Learned estimates of DFT results for materials that may not exist.

Compound & Space group & Case & Method & Remark & Result \\
\hline
BaMn$_{2}$Cl$_{6}$ & C2/m & - & ML-r²SCAN+rVV10 & - & hole mass 6.0 m_e \\
PrTh$_{4}$N$_{5}$ & I4/m & - & ML-r2SCAN & - & bulk modulus 176 GPa \\
zinc tin diarsenide (ZnSnAs$_{2}$) & I$\bar{4}$2d & v$_{Sn}^{×}$ center, Sn-rich chemical potentials & ML-r2SCAN & - & formation energy 2.30 eV \\
Ba$_{4}$Mg$_{2}$WTeS$_{12}$ & C222 & (010) surface & ML-r²SCAN+rVV10 & - & surface energy 0.52 J/m2 \\
NbSe$_{3}$(10$\bar{1}$) covered by LaAsTe(001) & - & - & ML-r²SCAN+rVV10 & this method failed a lab check & work of separation 0.62 J/m² \\
amorphous Al71Si29 oxynitride with 24% N & - & - & ML-r²SCAN+rVV10 & a learned potential made the glass & density 3.00 g/cm³ \\
copper tantalum telluride (Cu$_{3}$TaTe$_{4}$) & I$\bar{4}$c2 & (100) surface & ML-r2SCAN & - & ionization potential 4.67 eV \\
La4YIn & P21/m & - & ML-r2SCAN & - & predicted band gap 0.00 eV \\
scandium (Sc) & P6$_{3}$/mmc & (11$\bar{2}$0) surface & ML-r2SCAN & - & work function 3.09 eV \\
In$_{3}$AsSe$_{2}$Te & Pmn2$_{1}$ & (010) surface, from the bulk band edges & ML-HSE06 & - & ionization potential 5.49 eV \\
Na2AgYCl6 & Fm-3m & - & ML-r²SCAN+rVV10 & - & electron effective mass 0.79 m_e \\
BaHfV$_{2}$O$_{8}$ & P$\bar{3}$m1 & - & ML-r2SCAN & without LO-TO splitting & highest zone-center phonon 991 cm-1 \\
MgAlO(AsO$_{4}$) & P2$_{1}$/c & (010) surface & ML-r2SCAN & - & surface energy 1.09 J/m2 \\
BaAuO$_{3}$ & C2/m & (100) surface & ML-RPBE & - & adsorption energy of C by RPBE 3.54 eV \\
PbTiSO6 & Pbcn & (010) surface & ML-r2SCAN & - & ionization potential 7.27 eV \\
amorphous tantalum zinc hafnium oxide (Ta$_{0.67}$Zn$_{0.27}$Hf$_{0.06}$O$_{2.065}$) & - & - & ML-r²SCAN with HSE06's shift & a learned potential made the glass; this method failed a lab check & predicted Tauc gap 4.72 eV \\
ZnSe0.9375Te0.0625/Zn0.6875Cd0.3125Se0.25Te0.75 on InP(001) & - & - & ML-HSE06 with spin–orbit coupling & this method failed a lab check & electron barrier from the first layer into the second 0.26 eV \\
germanium (Ge) & C2/m & isolated Nb solute atom & ML-r²SCAN+rVV10 & - & heat of solution from its element 1.36 eV \\
ordered Ba$_{3}$Al$_{0.5}$In$_{0.5}$P$_{3}$ & P$\bar{4}$2$_{1}$m & (101) surface & ML-r2SCAN & - & ionization potential 2.98 eV \\
Si0.59375Ge0.40625/Si0.78125Ge0.15625Sn0.0625 on Si0.75Ge0.25(001) & - & - & ML-HSE06 with spin–orbit coupling & this method failed a lab check & hole barrier from the first layer into the second 0.01 eV \\
Hg$_{x}$Mg$_{1-x}$Se (x = 0.1875)/AlAs$_{1-x}$Sb$_{x}$ (x = 0.75) heterojunction on GaSb(110) & - & - & ML-HSE06 with spin–orbit coupling & this method failed a lab check & hole barrier from the first layer into the second -1.59 eV \\
SiGe(001)–YIr interface & - & - & ML-r2SCAN & - & interface energy -0.12 J/m² \\
P41212 TeO2(101) on F-43m AlAs(110) & - & - & ML-r²SCAN+rVV10 with HSE06 band edges & - & valence offset (film less substrate) -2.07 eV \\
K$_{3}$Ta$_{2}$Al$_{2}$Sb$_{5}$O$_{18}$ & P$\bar{3}$m1 & - & ML-r2SCAN & - & hole mass 3.13 m_e \\